Surrogate-model predictions for materials that may not exist (not calculations)

Al0.9375Ga0.0625P0.0625Sb0.9375/ZnSe0.625Te0.375 on InAs(110) | ML-HSE06 with spin–orbit coupling (remark: this method failed a lab check) | VBO (Al₀.₉₃₇₅Ga₀.₀₆₂₅P₀.₀₆₂₅Sb₀.₉₃₇₅ relative to ZnSe₀.₆₂₅Te₀.₃₇₅): 0.69 eV
PbTiO₃/SrZrO₃ interface, (001) orientation, at the in-plane lattice constant of KNbO₃ | an ML model of a dielectric-dependent hybrid with spin–orbit coupling (remark: this method failed a lab check) | CBO (SrZrO₃ relative to PbTiO₃): 1.99 eV
MgCo₆Ca₁₂ in #204 | ML-r2SCAN | bare plasma frequency ω_pl: 1.77 eV
BaCuAsO₄F in #19 | ML-r²SCAN and HSE06 | static k value: 10.2
Nb3Pt on amorphous SiO2 | ML-r2SCAN (remark: a learned potential made the glass; this method failed a lab check) | effective workfunction Φ_eff: 4.09 eV
LaZn5 on Si(001), with segregated Bi | ML-r²SCAN with HSE06 band edges (remark: this method failed a lab check) | n-type barrier height: 0.27 eV
InNi₂Th₂ in #65 | ML-r2SCAN | ΔE_f: -0.51 eV/atom
KLu2CuSe4 in Cmcm, neutral Se vacancy, Se-rich | ML-r2SCAN | energy of formation: 3.68 eV
Fm-3m K2Te(111) on R-3m BaSiF6(11-20) | ML-r²SCAN+rVV10 (remark: this method failed a lab check) | work of separation: 0.27 J m⁻²
Rh₂Si on top of ZnO(0001) | ML-r²SCAN with HSE06 band edges (remark: this method failed a lab check) | n-type barrier height: -0.45 eV
Al₂H₃V₃O₉ in #176, neutral Va_O, O-rich | ML-r²SCAN+U | energy of formation: 5.24 eV
La₀.₅Y₀.₅Al₀.₇₅Sc₀.₂₅O₃/NaSbO₃ interface, (001) orientation, at the in-plane lattice constant of SrTiO₃ | an ML model of a dielectric-dependent hybrid with spin–orbit coupling (remark: this method failed a lab check) | CBO (NaSbO₃ relative to La₀.₅Y₀.₅Al₀.₇₅Sc₀.₂₅O₃): -4.04 eV